These calculated values have been blurred a little, so none is exact.

In this work, the ΔE_m ([0 0 1] direction) for interstitial Au diffusion in rutile titanium(IV) oxide (P4_2/mnm, No. 136, +3 charge state) (remark: The test that the top is a first-order saddle didn't settle) at the approximate r2SCAN level is 0.4 eV.
Result for interstitial Sn diffusion in zinc-blende boron monoarsenide (F-43m, No. 216, +2 charge state) (remark: r2SCAN's barrier changed by +1.13 eV from the smaller supercell to the larger, so it may not be converged in the cell's size; In r2SCAN the search met a form with two or more host atoms on other elements' sites, 2.9 eV under the path's top), approximate HSE06 level, E_m (3D): 3.17 eV.
For interstitial La diffusion in polar orthorhombic hafnium(IV) oxide (Pca2_1, No. 29, +3 charge state) (remark: In r2SCAN a form with the displaced host atom further from the guest, or the host further rearranged, lies up to 0.3 eV below the lowest compact form; The r2SCAN search in 96 sites also met a path whose top is at only about 2.9 eV), we find the approximate r2SCAN ΔE_m ([0 0 1] direction) to be 3.0 eV.
Method: approximate HSE06; property: E_m (3D); structure: interstitial Ni diffusion in rock-salt magnesium monoxide (Fm-3m, No. 225, neutral); value: about 0.35 eV.
In the case of interstitial Fe diffusion in hexagonal lanthanum sesquioxide (P-3m1, No. 164, +3 charge state, unpaired electrons: 5) (remark: The lowest form's or the saddle's largest moves, in the smaller cell and then in HSE06, add up to over 0.8 Å, so HSE06's value is less sure), the E_m in the (0 0 1) plane from approximate HSE06 is about 1.13 eV.
